Output of a DFT surrogate for materials that may not exist:

Calculations on NaCu₃Ge₂Ta₂O₁₂ (#201) with ML-DFT-r2SCAN yield a G of 115 GPa.
Calculations on ZrVSi deposited on AlN(101̄0) with ML-DFT-r2SCAN yield a specific interface energy γi of 2.03 J/m2.
Calculations on Al0.6875Ga0.3125Sb/In0.75Al0.25As0.875Sb0.125 on GaSb(001) with ML-HSE06 with spin–orbit coupling (remark: this method failed a lab check) yield a valence-band offset (Al₀.₆₈₇₅Ga₀.₃₁₂₅Sb minus In₀.₇₅Al₀.₂₅As₀.₈₇₅Sb₀.₁₂₅) of 0.28 eV.
Calculations on the (110) surface of Ga15IrSe15 (Pc) with an ML model of the study of adsorption in HSE06+D4 (starting from r2SCAN's structures) yield a ΔE_ads(OH) at the HSE06-D4 level of -0.12 eV.